Learned estimates of DFT results for possibly hypothetical materials (not first-principles results).

tetragonal MgSnAs2 (space group I-42d, no. 122); ML-DFT-r2SCAN; elastic constant (C12) 46 GPa